Estimates, from a fitted model

Table. ML-estimated bulk modulus [GPa].
GeLaSb: 69
Mn-Ni compound Mn0.86Ni0.14: 100
barium calcium titanium oxide Ba2CaTi4O11: 130
magnesium chromium selenide MgCr2Se4: 74
cerium rhodium oxide Ce0.75Rh0.25O1.9: 180
gallium beryllium selenide Ga2BeSe4: 54
titanium technetium oxide TiTcO4 (Pbcn): 180
NiSe4W: 54
Al2Ge0.01Si0.99O5: 160
Mg9O27SnSrV6: 110
strontium magnesium hydride SrMg2H6: 45
Ba5In3Ga3Br2O13: 80
YRh4P12: 160
La6Mn23: 70
copper tantalum oxide Cu4Ta2O9: 110
Na6CoSe4: 29
tantalum vanadium phosphide TaVP: 220
EuCo1.9Fe0.1As2 (I4/mmm): 50
Au2BrCr (Fm-3m): 64
BaNiO6Si2: 80
PrBiS2O: 68
Ba6Br6Hg3Lu2O9: 49
FHfO4V: 80
O10Se3Zn: 32
B3Ni4S2: 150
zirconium boride ZrB: 170
As2CoO13W3: 80
cadmium bromide CdBr: 21
Dy-Os-Cr compound DyOs3Cr: 230
Cd2CO4: 100
LiNbO5Si: 90
V-Co-Ir compound V3Co0.42Ir0.58: 230